Li₃Hf₂AlSi₁₅Pt₉ [C2, monoclinic], neutral silicon vacancy, Si-rich / ML-r2SCAN / ΔE_f: 1.03 eV
Pt2YC3 [P-3m1], neutral C vacancy, C-rich / ML-r2SCAN / ΔE_f: -0.07 eV
Ti₇N₈ [P4̄3m, cubic], neutral nitrogen vacancy, N-rich / ML-r2SCAN / ΔE_f: 2.25 eV
TiFeCo₅Ga [P4/mmm, tetragonal], neutral gallium vacancy, Ga-rich / ML-r2SCAN / ΔE_f: 2.48 eV
Sc₂PtSn [Cmm2, orthorhombic], neutral platinum vacancy, Pt-rich / ML-r2SCAN / ΔE_f: 2.93 eV
BaGa₂O₄ [Cc, monoclinic], neutral oxygen vacancy, O-rich / ML-r²SCAN+rVV10 / ΔE_f: 4.01 eV
ZrTi₅Ru₆ [Immm, orthorhombic], neutral ruthenium vacancy, Ru-rich / ML-r2SCAN / ΔE_f: 2.60 eV
BaCu₂Ge [P6₃/mmc, hexagonal], neutral copper vacancy, Cu-rich / ML-r2SCAN / ΔE_f: 0.34 eV